Estimates, from a fitted model

# ML-estimated volume per atom [Å³ per atom]
TbNbS$_4$: 21.3
EuCCl$_4$: 25.5
Ti$_3$Al$_2$NiC: 13.48
CsK$_2$Mn$_2$Cl$_7$: 28.1
NiBi$_3$BO$_7$: 13.20
MnRb$_3$H$_3$: 26.6
Mg$_2$ZnCu$_2$S$_4$O$_{17}$: 11.40
As$_4$Se$_5$O: 24.7